Nb4N5/c-BN(110)
functional: ML-r2SCAN with HSE06 band edges
remark: this method failed a lab check
electron injection barrier: 2.92 eV

TaPd3/Si(110), with Li segregated at the interface
functional: ML-r2SCAN with HSE06 band edges
remark: this method failed a lab check
electron injection barrier: 0.53 eV